Estimated by a model fitted to DFT

estimated r2SCAN+rVV10 run on Pm-3m PaIr3(100) deposited on Pm-3n V3Ge(110) finished: work of separation = 6.1 J/m²
estimated r2SCAN+rVV10 run on Cmcm Y3Ge4(001) deposited on P4/mmm FePt(001) finished: work of separation = 3.4 J/m²
estimated r2SCAN+rVV10 run on P63/mcm Hf5Ge3(10-10) deposited on P-4m2 Si3Ge(112) [diamond structure (110)] (remark: this method failed a lab check: work of separation) finished: work of separation = 3.5 J/m²
estimated r2SCAN+rVV10 run on P42/nmc HfO2(101) on Pnma TcP3(100) finished: work of separation = 0.9 J/m²
estimated r2SCAN+rVV10 run on I41/amd Sn(110) deposited on P63/mmc Ru(0001) finished: work of separation = 3 J/m²
estimated r2SCAN+rVV10 run on Im-3m Li(100) deposited on Fm-3m Ba2MgWO6(100) (remark: this method failed a lab check: work of separation) finished: work of separation = 1.5 J/m²
estimated r2SCAN+rVV10 run on P63/mmc V2AlC(0001) on I4/mmm Ca4P2O(001) (remark: this method failed a lab check: work of separation) finished: work of separation = 1.6 J/m²
estimated r2SCAN+rVV10 run on Fm-3m Rh(100) deposited on Pm-3m TiRu(110) finished: work of separation = 5.5 J/m²